RbNa2BiCl6 (R3), (10-10) surface by ML-r²SCAN+rVV10 -> E_surf 0.27 J m⁻²
AgSb₂TeS₃ (R-3m, rhombohedral), pair of Sb_Te and Te_Sb antisite defects, charge: 0 by ML-r²SCAN+rVV10 -> total energy change on exchanging the positions of two nearby atoms 0.90 eV
NiBe₄Al(211) (F-43m, cubic) by ML-r²SCAN -> E_surf 2.24 J m⁻²
CsK₂ScV₂O₈(20-21) (P-3m1, trigonal) by ML-r²SCAN+U -> E_vac − E_VBM 5.76 eV
Mg₄Rh₂BSi (P-6m2, hexagonal) by ML-r²SCAN -> elastic shear modulus 52 GPa
In₂Cu₂BAuS₆ (P2₁/c, monoclinic) by ML-r²SCANh -> ε∞ 6.61
PbZr₀.₂₅Sn₀.₇₅O₃–K₀.₅Ag₀.₅NbO₃ heterointerface, coherently strained to (001)-oriented BaHf₀.₇₅Ti₀.₂₅O₃ by an ML model of a dielectric-dependent hybrid + SOC (remark: this method failed a lab check) -> CBM of K₀.₅Ag₀.₅NbO₃ relative to PbZr₀.₂₅Sn₀.₇₅O₃ -0.97 eV
HgZn₃Se₄ (P-43m, cubic), interstitial Zn diffusion, ion charge: 2, path: the easiest by ML-r²SCAN on a learned potential's paths -> migration barrier Em 0.71 eV
Nb₇Ga₈Pd₄W (P-6m2, hexagonal) by ML-r²SCAN -> bulk modulus B0 175 GPa
F-43m GaAs(110) on Cmc21 Zn2PN3(100) by ML-r²SCAN+rVV10 with HSE06 band edges -> VBM of GaAs relative to Zn₂PN₃ 1.39 eV
Nb₃Os in contact with Si(001), with segregated Te by ML-r²SCAN with HSE06 band edges (remark: this method failed a lab check) -> Ec − EF at the interface 0.31 eV
Ba(110) on BeO(11−20) (wurtzite structure) by ML-r²SCAN+rVV10 (remark: this method failed a lab check) -> work of interfacial separation per unit area 0.51 J m⁻²
Mg₃Al₁₀Ge₃N₁₆(001) (P-1, triclinic) by ML-r²SCAN -> E_vac − E_VBM 5.10 eV
GeO₂ (Fdd2, orthorhombic), substitutional Sb on the Ge site by ML-r²SCAN+rVV10 with HSE06 band edges (remark: further charges may be stable) -> acceptor ionization energy (0/-) 3.90 eV
In₀.₆₈₇₅Al₀.₀₆₂₅Ga₀.₂₅As–In₀.₁₂₅Al₀.₈₇₅As₀.₆₂₅Sb₀.₃₇₅ heterointerface, coherently strained to (001)-oriented GaAs₀.₆₂₅Sb₀.₃₇₅ by ML-HSE06 + SOC (remark: this method failed a lab check) -> VBM of In₀.₆₈₇₅Al₀.₀₆₂₅Ga₀.₂₅As relative to In₀.₁₂₅Al₀.₈₇₅As₀.₆₂₅Sb₀.₃₇₅ 0.01 eV
P4/nmm LaCuOS(001)/F-43m GaAs(100) by ML-r²SCAN+rVV10 with HSE06 band edges -> VBM of LaCuOS relative to GaAs -0.48 eV